Estimated by a model fitted to DFT

Formula & Space group & Case & Method & Result \\
\hline
SiC & - & -2 state of Sn on the C site paired with a C vacancy, 4H & surrogate HSE06 & long-range migration barrier 4.33 eV \\
monoclinic HfO2 & - & complex of Se occupying one O site and Zr at a site normally held by Hf at nearest-neighbour separation & ML-HSE06 & equilibrium binding energy at the host's own trapped hole's level -0.64 eV \\
monoclinic ZrO2 & - & F_O-Mn_Zr complex & ML-estimated HSE06 & pair binding energy for a Fermi level at the host's own trapped hole's level -0.49 eV \\
Ga2O3 & C2/m & P migration by the vacancy mechanism, β-phase, on O's site, paired with a vacancy of O, charge +1 & estimated r2SCAN & migration energy 2.41 eV \\
Si-I & - & interstitial Mn atom as a nearest neighbour of Se occupying one Si site & estimated HSE06 & binding energy of the neutral pair 1.05 eV \\
θ-Al2O3 & - & Zn on the Al site beside a C_O substitution & ML-HSE06 & binding energy of the complex formed via C_O(0) + Zn_Al(-1) → C_O–Zn_Al(-1) 0.15 eV \\
wurtzite AlN & P63mc & O at a site normally held by N with Mn on the Al sublattice as its nearest neighbour & surrogate HSE06 & binding energy for all-neutral constituents 4.12 eV \\